Estimates from a network trained on simulations for known or invented materials

[ML-r2SCAN+rVV10] LuSeBr bilayer (remark: this method failed a lab check): work of separation = 0.22 J m⁻²
[ML-DFT-r2SCAN] La5Co3 (P-1): mean linear CTE at room temperature = 10 ppm/°C
[ML-r2SCAN with HSE06 band edges] ScNi2/ZnTe(001) stack (remark: this method failed a lab check): barrier height ΦBn = 1.0 eV
[ML-DFT-r2SCAN] Ca1 Cs1 Dy1 Se3 (P21/c, no. 14): effective mass of holes = 1.0 m0
[ML-DFT-PBEsol] Pd2Pt8As3S5 (P1): ρ(300 K) = 46 micro-ohm cm
[ML-r2SCAN+rVV10] Ge6AgS5 (P-3m1), (01-14) surface: E_vac − EF = 4.8 eV
[ML-DFT-r2SCAN] Mo2 O8 Sn1 (P-3m1, no. 164): electronic part of the relative permittivity (εel) = 3.4
[ML-DFT-PBEsol] Ni3 Si2 Th1 (Imma, no. 74), (301)-oriented surface: surface energy per unit area = 1.8 J m⁻²
[ML-DFT-r2SCAN] Hf1 Lu1 Ru3 Ti1 (P4mm, no. 99): intraband plasma frequency = 5.1 eV
[ML-DFT-HSE06] Bi2 La1 Y2 (P4/mbm, no. 127): predicted bandgap energy = 0.0 eV
[ML-DFT-r2SCAN] Sn3Ru gate electrode on a-ZrO2 (remark: a learned potential made the glass; this method failed a lab check): effective work function = 4.3 eV
[ML-DFT-HSE06] Br8 In2 Zn1 (C2/m, no. 12): predicted bandgap energy = 3.3 eV